# Predictions of a model fitted to DFT for known or invented materials

We ran ML-DFT (r2SCAN) on Co9InGe2 (P4/mmm) and found that its energy of the lowest plasmon mode is 17.5 eV.